compound  symmetry  system  theory  remark  result
SiGe (110)/YS interface  -  -  ML-DFT-r2SCAN  -  interfacial energy per unit area (γ_int) 0.62 J/m^2
ErAlO3  P63cm  -  ML-r2SCANh  -  static dielectric constant ε0 11.0
Y3Mg6In12Ga8Ir3  Pmm2  -  ML-DFT-r2SCAN  -  estimated energy gap 0.00 eV
SnO2 (110)/Ag (111) interface  -  -  ML-r2SCAN+rVV10 with HSE06 band edges  -  n-type barrier height -0.28 eV
MoLi2S4 homobilayer  -  -  ML-r2SCAN+rVV10  this method failed a lab check  work of adhesion (Wad) 0.198 J/m^2
Sb2S3 (100) contacted by ErAs (100)  -  -  ML-r2SCAN+rVV10 with HSE06 band edges  this method failed a lab check; 4f levels left out  n-type barrier height 0.31 eV
amorphous Ho0.9Sc0.1O1.29N0.14 on 4H-SiC  -  -  ML-r2SCAN with hybrid band edges  a learned potential made the glass; this method failed a lab check; 4f levels left out  conduction band offset of Ho0.9Sc0.1O1.29N0.14 with respect to 4H-SiC -0.05 eV
ErSiBO5  No. 14  -  ML-PBEsol+U  -  ε_inf 3.38
As2S3 (010)/SiC (100) [F-43m]  -  -  ML-r2SCAN+rVV10 with HSE06 band edges  -  valence band offset of As2S3 with respect to SiC 0.80 eV
SnBeLi2S4  No. 121  Zn-for-Li substitution (Zn_Li), at the chemical potential limit most favorable to the defect  ML-r2SCAN with HSE06 band edges  further charges may be stable  energy of defect formation with the Fermi level at the gap centre 0.09 eV
a-B0.6Mg0.4O1.3–single-layer MoS2 interface  -  -  ML-r2SCAN with hybrid band edges  a learned potential made the glass; this method failed a lab check  conduction band offset of B0.6Mg0.4O1.3 with respect to MoS2 3.36 eV
Ca-terminated CaSnO3 (010)/Co (0001) interface  -  -  ML-r2SCAN+rVV10  this method failed a lab check  separation work 1.20 J/m^2
Si4TeRh56Se3  No. 99  -  ML-DFT-r2SCAN  -  unscreened plasma frequency ωp from the r²SCAN functional 3.83 eV
Y4GePSe2  No. 10  (10-1) surface  an ML model of the study of adsorption in HSE06 (starting from r2SCAN's structures)  -  adsorption energy E_ads of CO calculated with the HSE06 hybrid functional -0.74 eV
a-Si0.88Al0.12O1.2N0.49  -  -  an ML model of a learned potential  -  density 2.56 g/cm3
Se2As5  No. 2  -  ML-DFT-r2SCAN  -  compression modulus 14.0 GPa
SiC (silicon carbide)  No. 194  vacant Si site (Va_Si)  ML-DFT-HSE06  further charges may be stable  acceptor ionization energy (1-/0) 1.22 eV
CaTi(LuO3)2  R-3  (10-11) surface, from the bulk band edges  ML-DFT-HSE06  -  E_vac − E_VBM 6.04 eV
Na3SbSe3  I-43m  Na vacancy  ML-DFT-HSE06  further charges may be stable  acceptor ionization energy (1-/0) 0.52 eV
GaCaAgSe3  No. 8  vacant Ag site (Va_Ag)  ML-DD-RSH-CAM  further charges may be stable  (0/1+) level relative to the valence band maximum 0.05 eV
6H-SiC (000-1)/Mo3Si interface  -  -  ML-r2SCAN with HSE06 band edges  this method failed a lab check  n-type barrier height 1.22 eV
CaCuAuSi2  P3  -  ML-DFT-r2SCAN  -  formation energy from the elements -0.44 eV/atom
NiOs2Al3  Cmmm  -  ML-DFT-r2SCAN  -  estimated energy gap 0.00 eV
AgRhRb2H6  No. 164  -  ML-DFT-r2SCAN  -  CBM effective mass 0.86 m₀